All results below come from a machine-learned surrogate that estimates what the named method would give; none is a calculation or measurement. Some random noise has been added.

The ML-predicted HSE06 hybrid DFT data give the pairing energy (positive means attraction) for neutral pair from neutral constituents for the manganese–magnesium complex (MnGe–MgSi) in zinc-blende Si$_{0.5}$Ge$_{0.5}$ (atomically ordered alloy) as 0.5 eV.
For a complex of an extra gold atom on the monolayer and one platinum atom adsorbed on the sheet at nearest-neighbour separation in 1L-WSe2, ML-predicted HSE06 hybrid DFT gives the pair binding energy (energy of the isolated neutral defects minus that of the neutral pair) as 2.42 eV.
Within ML-predicted HSE06 hybrid DFT, the total binding energy (energy released on assembling the neutral cluster from isolated neutral defects) for a cluster of one Te and three In substituted next to a vacancy in Si-I comes to about 7.7 eV.
If you need the attachment energy (one extra neutral interstitial joining a neutral cluster, positive if bound) for a vacancy decorated with four Te on adjacent substitutional sites in elemental silicon-I with a single zinc interstitial attached, ML-predicted HSE06 hybrid DFT gives 0.1 eV.
Going by ML-predicted HSE06 hybrid DFT, the E_bind (positive = bound) for neutral defects for the complex formed by a Co substitutional on Zn and a Mo interstitial defect in zinc-blende ZnS should be about 2.77 eV.
Question: For a vacancy on the W sublattice immediately neighbouring the barium-on-W substitution in 1L-WS2 (remark: all defects neutral), what is the defect-pair binding energy in ML-predicted HSE06 hybrid DFT? Answer: 1.9 eV.
The ML-predicted r2SCAN meta-GGA work of separation after relaxation for RuAl(110)/YF3(001) with 11.5 atoms/nm² of hydrogen between film and substrate (remark: not checked against measurements) is 0.3 J/m².
We consider a vacancy of Ge next to C on Ge's site in alpha-quartz GeO2 (P3121), for which the ML-predicted HSE06 hybrid DFT complex binding energy (neutral pair from neutral constituents, > 0 is attractive) is 1.9 eV.
The table lists the ML-predicted HSE06 hybrid DFT complex binding energy for neutral defects (positive if bound) for Be on Si's site next to Na on Si's site in diamond cubic Si (Fd-3m) as 1.9 eV.
The table lists the ML-predicted HSE06 hybrid DFT binding energy (neutral defects, > 0 is attractive) for molybdenum incorporated on the aluminum sublattice next to barium incorporated on the aluminum sublattice (Mo_Al–Ba_Al) in θ-alumina as 1.6 eV.
With exchange and correlation described by ML-predicted r2SCAN meta-GGA, the interface segregation energy (referenced to the dopant inside the semiconductor, negative if the best interface site attracts it) for an extra hydrogen atom between lattice sites at the Na/Si(001) interface (remark: an idealized interface) is -1.63 eV.
The short answer is that the ML-predicted r2SCAN meta-GGA segregation energy per dopant atom for the Na/Si(110) interface with the As_Si substitutional defect (remark: an idealized interface) is -1.6 eV.
Next is an interstitial niobium atom at the SiGe(001) face beneath a layer of RhO2 (remark: an idealized interface), where ML-predicted r2SCAN meta-GGA puts the segregation energy per atom (most stable interface position minus a position inside the semiconductor) at -3.77 eV.
